# Properties predicted by machine learning for real and hypothetical materials (not simulated directly)

ML-r2SCAN+rVV10 run on monolayer BiOCl on CuZn(110) finished: unrelaxed work of separation = 0.29 J/m²
ML-r2SCAN+rVV10 run on AuAl2(111)–MoTe2 monolayer interface finished: unrelaxed work of separation = 0.63 J/m²
ML-r2SCAN+rVV10 run on Mo(110)–WSe2 monolayer interface finished: unrelaxed work of separation = 1.32 J/m²
ML-r2SCAN+rVV10 run on monolayer PbI2 on Pd(111) finished: unrelaxed work of separation = 1.11 J/m²
ML-r2SCAN+rVV10 run on TiC(100)–ZrSe2 monolayer interface finished: unrelaxed work of separation = 0.54 J/m²
ML-r2SCAN+rVV10 run on AuAl2(111)–WSSe monolayer (S side down) interface finished: unrelaxed work of separation = 0.59 J/m²
ML-r2SCAN+rVV10 run on RuAl(110)–HfS2 monolayer interface finished: unrelaxed work of separation = 1.61 J/m²
ML-r2SCAN+rVV10 run on Tl(10-10)–h-BN monolayer interface finished: unrelaxed work of separation = 0.26 J/m²
ML-r2SCAN+rVV10 run on Tl(0001)–ZrS2 monolayer interface finished: unrelaxed work of separation = 0.64 J/m²
ML-r2SCAN+rVV10 run on Sn(101)–WSi2N4 monolayer interface finished: unrelaxed work of separation = 0.29 J/m²
ML-r2SCAN+rVV10 run on IrO2(110)–TiS3 monolayer interface finished: unrelaxed work of separation = 1.40 J/m²
ML-r2SCAN+rVV10 run on monolayer h-BN on In(101) finished: unrelaxed work of separation = 0.30 J/m²
ML-r2SCAN+rVV10 run on Sb(01-12)–MoS2 monolayer interface finished: unrelaxed work of separation = 0.36 J/m²
ML-r2SCAN+rVV10 run on graphite–MoSSe monolayer (S side down) interface finished: unrelaxed work of separation = 0.33 J/m²
ML-r2SCAN+rVV10 run on PdTe2–Bi2Se3 monolayer interface finished: unrelaxed work of separation = 0.30 J/m²